Surrogate-model predictions

formula	symmetry	system	theory	remark	result
bulk 2H-WS2	-	O_S-Be_i pair	ML-predicted HSE06	shallow levels aren't counted	transition level above valence band (+1/0) 1.12 eV
polar orthorhombic HfO2	Pca21	Ta on Hf's site next to interstitial Fe	ML-estimated HSE06	-	binding energy for Ta_Hf(-3) + Fe_i(-1) → Ta_Hf–Fe_i(-4) 0.75 eV
diamond cubic silicon	Fd-3m	pair made of Ta at a substitutional site and a vanadium interstitial defect	surrogate HSE06 hybrid DFT	-	pairing energy for Ta_Si⁺¹ + vanadiumᵢ⁰ -> (Ta_Si–vanadiumᵢ)⁺¹ (isolated defects minus complex) 0.64 eV
α-quartz SiO2	P3221	Fe_i interstitial beside a Cu_i interstitial	ML-estimated HSE06	shallow levels aren't counted	+2/+1 thermodynamic level (from VBM) 2.98 eV
Si2N2O	Cmc21	O_N-Sc_Si pair	estimated HSE06	-	binding energy (positive if they attract) (Fermi level at the conduction band's bottom) -0.71 eV
zinc-blende AlAs	-	nearest-neighbor pair of Si in place of one Al atom and Se on the As site	surrogate HSE06	shallow levels aren't counted	transition level below conduction band (+2/0) 0.39 eV
3C-SiC	-	interstitial nitrogen beside interstitial copper	surrogate HSE06	shallow levels aren't counted	thermodynamic charge transition level (+2/+1) from the valence band 0.36 eV
wurtzite GaN	-	Ag on Ga's site next to interstitial Fe	surrogate HSE06	shallow levels aren't counted	0/-1 level, VBM-referenced 2.03 eV